Estimates for ideal, clean interfaces

formula	functional	work of separation [J/m²]
D022 NbGa<sub>3</sub>(001)/hexagonal Ti(0001) junction	estimated r2SCAN+rVV10	3.95
F-43m BeS(110) on P213 RuGe(110)	estimated r2SCAN+rVV10	1.16